Learned estimates of DFT results for known or invented materials

According to an ML model of a dielectric-dependent hybrid+SOC, the PbTiO₃/KNbO₃ heterojunction on a (001) PbHf₀.₂₅Ti₀.₇₅O₃ substrate (remark: this method failed a lab check) has a valence band discontinuity ΔEv (positive if higher in PbTiO₃) of 0.98 eV.
At the ML-r2SCAN meta-GGA level, SrScPO in P6₃mc, No. 186 shows a static εr of 15.0.
At the ML-r²SCAN+rVV10 with HSE06 band edges level, cubic SrZrO₃(110) on a rhombohedral KYS₂(101̄4) substrate shows a valence band discontinuity ΔEv (positive if higher in SrZrO₃) of -1.71 eV.
According to an ML model of a learned potential, amorphous La₀.₄₆Si₀.₄₄Al₀.₁Ox has a density of 4.44 g/cm^3.
At the ML-r²SCAN+rVV10 level, amorphous Si52Mg26B22 oxide (remark: a learned potential made the glass) shows a formation energy E_f of -2.88 eV per atom.
According to an ML model of a dielectric-dependent hybrid+SOC, the SrSnO₃/SrHfO₃ heterojunction on a (001) K₀.₅Ag₀.₅TaO₃ substrate (remark: this method failed a lab check) has a conduction band discontinuity ΔEc (positive if higher in SrHfO₃) of 2.10 eV.
According to ML-HSE06 hybrid DFT, GeSiTe₃ in Cmmm, No. 65 has an estimated band-gap energy of 0.06 eV.
At the ML-r2SCAN meta-GGA level, ScRh₂ in Fd3̄m, No. 227 shows a B0 of 187 GPa.
At the ML-r²SCAN+rVV10 level, CsRb₂TlCl₆ in R3̄, No. 148 shows a conduction-band effective mass of 1.23 m_e.
At the ML-r2SCAN meta-GGA level, neutral V_{Cd} in RbCdAs in P6₃/m, No. 176 (Cd-rich chemical potentials) shows an energy of formation of 1.70 eV.
According to ML-r2SCAN meta-GGA, InAl4S7 in Pmn21 has a static εr of 8.4.
According to ML-r²SCAN+rVV10, amorphous gallium magnesium oxynitride (Ga₀.₈Mg₀.₂O₁.₀₁₈N₀.₂₅₅) (remark: a learned potential made the glass) has a density of 4.85 g/cm^3.
At the ML-HSE06 hybrid DFT level, La2Rh3SiGe4 in P-4m2 shows an estimated band-gap energy of 0.00 eV.
According to ML-r²SCAN+rVV10, a hexagonal Tm(0001)/cubic BaO(100) junction (remark: this method failed a lab check) has a work of separation W_sep of 1.40 J/m^2.
According to ML-HSE06 hybrid DFT, amorphous lanthanum scandium oxynitride (La₀.₇₈Sc₀.₂₂O₀.₇₈₂N₀.₄₇₉) (remark: a learned potential made the glass) has an estimated bandgap with tail states of 3.00 eV.
At the ML-r²SCAN, quasi-harmonic to first order level, HfTaC in Cmmm, No. 65 shows a r2SCAN-calculated average linear thermal expansivity at T = 300 K of 4.9 ppm/K.
According to ML-r²SCAN+U, SrAsO₃ in P2₁/m, No. 11 (remark: without LO-TO splitting) has a highest-frequency Γ mode without LO–TO splitting of 862 1/cm.
At the ML-r²SCAN with HSE06 band edges level, a LaIr₂/Si(001) Schottky junction (remark: this method failed a lab check) shows an electron barrier height of 0.50 eV.
According to ML-r2SCAN meta-GGA, the SrAg₂Ga₃ (101̄0) surface in P6/mmm, No. 191 has a specific surface energy of 0.78 J/m^2.
At the ML-r²SCAN with HSE06 band edges level, ScAg on AlN(10-10) (remark: this method failed a lab check) shows an electron barrier height of 2.45 eV.
At the ML-r²SCAN+rVV10 with HSE06 band edges level, cubic InP(110) on an orthorhombic ScAlO₃(001) substrate shows a valence band discontinuity ΔEv (positive if higher in InP) of 2.58 eV.
At the ML-r²SCAN+rVV10 level, the TiAl(101)/LiCl(001) interface (remark: this method failed a lab check) shows a work of separation W_sep of 0.34 J/m^2.
At the ML-r²SCAN+D3 level, amorphous Se₀.₇₂Ge₀.₁₈Si₀.₀₆S₀.₀₄ (remark: a learned potential made the glass) shows an energy of formation of -0.16 eV per atom.
According to ML-HSE06 hybrid DFT, Ca₄LaO(BO₃)₃ in Cm, No. 8 has a high-frequency dielectric constant ε∞ of 2.92.